zinc oxide/Al0.875In0.125N on a (0001) GaN substrate was studied in ML-HSE06 with spin–orbit coupling (remark: this method failed a lab check), where its Ec(In0.125Al0.875N) - Ec(ZnO) equals 1.0 eV. Within ML-r2SCAN+rVV10 with HSE06 band edges, monolayer ZrNCl on Pb(110) (remark: this method failed a lab check) is found to have an electron Schottky barrier of 0.1 eV. Within ML-r²SCAN, CuInSe4Si [P-6m2] is found to have an effective mass of electrons of 0.19 mₑ. Cu5Ga6Zr [Immm] was studied in ML-r²SCAN, where its E_f equals -0.2 eV atom⁻¹. Within ML-PBEsol, MnGe (manganese monogermanide) [P6_3/mmc] is found to have an electrical resistivity at 300 K of 21 μΩ·cm. Within ML-r²SCAN, C6CrGa5Nb12 [P1] is found to have an incompressibility of 186 GPa. an iridium(100) contact to ML bismuth oxybromide was studied in ML-r2SCAN+rVV10 with HSE06 band edges (remark: this method failed a lab check), where its electron Schottky barrier equals -0.3 eV. Within ML-r²SCAN, the (010) surface of Ti2In2O7 [C2/m] is found to have a surface energy of 1.1 J/m2. Within ML-r2SCAN+rVV10, the (-221) facet of Au3BaBiSb2Sr2 [P1] is found to have a work function φ of 3.5 eV. Within ML-r2SCAN+rVV10, trigonal Ti6O(0001) grown on monoclinic strontium metasilicate (10-1) (remark: this method failed a lab check) is found to have an interface separation energy of 1.5 J/m2. Within ML-HSE06+D3, AgBS2 [I-42d] is found to have an ε_inf of 6.6. NiPd10PtZn4 [R-3m] was studied in ML-r²SCAN, where its predicted band gap equals 0.0 eV.